Formula; Space group; Theory; Vibrational free energy (200 K) [meV/atom]
CoIr2H9; P321; ML-r²SCAN+U; 171.3
BaCa2V2O8; I4_1/acd; ML-r2SCAN; 55.2
Ca10SnGe4As12; P2_1/c; ML-r²SCAN+rVV10; 4.1
La4CSe3; P2/c; ML-r2SCAN; -3.1
NaVSi2O6; C2/c; ML-r²SCAN+U; 82.4
TlYP2O7; C2; ML-r2SCAN; 67.6
CuZn2AlTe4; Pmn2_1; ML-r²SCAN+rVV10; -4.3
Au2Mo2O7; I4_1/a; ML-r²SCAN+U; 42.6
Ti5Th3; P6_3/mcm; ML-r2SCAN; -6.6
TmBi2O4I; P4/mmm; ML-r2SCAN; 24.5
Fr2BiMnS5; Cmc2_1; ML-r²SCAN+rVV10; -7.3
BaMoF6; P-1; ML-r²SCAN+U; 29.1